| Formula | Space group | System | Functional | Remark | Result |
|---|---|---|---|---|---|
| AlBiSe3 | Ama2, No. 40 | (110) surface plane | ML-r²SCAN+rVV10 | - | ionization energy 6.00 eV |
| Ga–H-terminated diamond(100) interface | - | - | ML-r2SCAN | - | specific interfacial energy 0.83 J/m² |
| MoAgCo16Zr3Hf3 | R3m, No. 160 | - | ML-r2SCAN | - | estimated bandgap energy 0.00 eV |
| amorphous W28Ge20Te19Se33 | - | - | ML-r²SCAN+rVV10 | a learned potential made the glass | mass per unit volume 7.45 g/cm^3 |
| ZnSiP2 (zinc silicon diphosphide) | I-42d, No. 122 | (110) surface plane | an ML model of the study of adsorption in HSE06 (starting from r²SCAN's structures) | - | HSE06 adsorption energy of N 0.96 eV |
| Mg3TiFe2 | Fd-3m | - | ML-r2SCAN | - | ΔE_f 0.08 eV per atom |
| Nb4GeC2S | P-6m2, No. 187 | - | ML-HSE06 | - | estimated bandgap energy 0.00 eV |
| In9Ag4Nd11 | Cmmm, No. 65 | - | ML-r2SCAN | - | plasma energy 2.28 eV |
| glassy Y2O3/Ta2O5-doped SiO2 (3.2 mol% Y2O3 and 2.6 mol% Ta2O5) | - | - | an ML model of a learned potential | - | density (d) 2.58 g/cm^3 |
| glassy Bi2O3-TiO2 (31.9 mol% TiO2, balance Bi2O3) | - | - | ML-r²SCAN+rVV10 | a learned potential made the glass | mass per unit volume 7.88 g/cm^3 |
| Ga2InCoO6 | C2/c, No. 15 | - | ML-r²SCAN+U | - | bulk elastic modulus 178 GPa |
| bilayer Nb3RhSe8 | - | - | ML-r²SCAN+rVV10 | this method failed a lab check | separation energy per unit area 0.356 J/m² |
| amorphous Si56Sr44 oxide | - | - | ML-HSE06 | a learned potential made the glass | estimated band gap (tail states included) 5.34 eV |
| GdTl3S3 | P2_1/m, No. 11 | - | ML-r²SCAN+rVV10 | - | ΔE_f -1.14 eV per atom |
| Cd3Ca5O8 | Pnma, No. 62 | - | ML-r²SCAN+rVV10 | - | hole effective mass m_p* 1.46 mₑ |
| AuSn–AlGaAs2(110) interface | - | - | ML-r2SCAN | - | specific interfacial energy 0.70 J/m² |
| PtSi(100)/ZnGeO3(0001) | - | - | ML-r²SCAN+rVV10 with HSE06 band edges | this method failed a lab check | n-SBH 0.66 eV |
| BiRu2Nb2As | Pm, No. 6 | - | ML-r2SCAN | - | electron effective mass 0.30 mₑ |
| YH2(111)/InSe(0001) (P6_3/mmc) | - | - | ML-r²SCAN+rVV10 with HSE06 band edges | this method failed a lab check | n-SBH 0.14 eV |
| CaCu2GeS4 | I-42m, No. 121 | Ca-on-Ge antisite defect, in the growth limit that most favours this defect | ML-r²SCAN+rVV10 with HSE06 band edges | further charges may be stable | defect formation energy at mid-gap 2.40 eV |
| Pm-3m ZrRh3(111) on Pnma BaCu2Se2(101) | - | - | ML-r²SCAN+rVV10 with HSE06 band edges | this method failed a lab check | n-SBH 0.84 eV |
| NbTiCa2O6 | P4/mmm, No. 123 | - | ML-HSE06 | - | estimated bandgap energy 0.00 eV |
| amorphous Si38S37Te25 | - | - | ML-r²SCAN+rVV10 | a learned potential made the glass | mass per unit volume 2.87 g/cm^3 |
| glassy S69As27Ge4 | - | - | ML-r²SCAN+rVV10 | a learned potential made the glass | formation energy -0.05 eV per atom |
| Bi4Cu3Nd3 | I-43d, No. 220 | evaluated at temperature T = 300 K | ML-r²SCAN+rVV10 | - | κ_lat without phonon-isotope scattering 2.70 W/m-K |
| CsCuPuS3 | Cmcm | - | ML-r²SCAN+rVV10 | - | electron effective mass 8.1 mₑ |
| Sn2Au2Ba | P4/nmm, No. 129 | neutral Au vacancy, Au-rich conditions | ML-r2SCAN | - | defect formation energy 0.88 eV |
| SnMgP2 | P-4m2, No. 115 | - | ML-HSE06 | - | electronic part of the relative permittivity (ε_el) 7.97 |
| AlAs0.5625P0.4375/Al0.1875Ga0.8125As on GaAs(001) | - | - | ML-HSE06 + spin-orbit coupling | this method failed a lab check | valence band step from Al0.1875Ga0.8125As to AlAs0.5625P0.4375 -0.63 eV |
| Cs3RbGe4B12O28 | Pm | - | ML-r²SCAN, quasi-harmonic to first order | - | mean linear thermal expansion coefficient at 300 K from r2SCAN 6.8 10⁻⁶/K |
| Nb(110)/LaPO4(001) (monazite structure) | - | - | ML-r²SCAN+rVV10 with HSE06 band edges | - | n-SBH 2.55 eV |
| La2YMg12Zn6 | P63/m | - | ML-r2SCAN | - | shear modulus 25.7 GPa |